formula; symmetry; functional; result
tetragonal NiBeSn2As4; I-4; ML-HSE06 with spin-orbit coupling; predicted band gap 0.1 eV
LaTiSi3; P63/mmc; ML-DFT-r2SCAN; plasma frequency 2.9 eV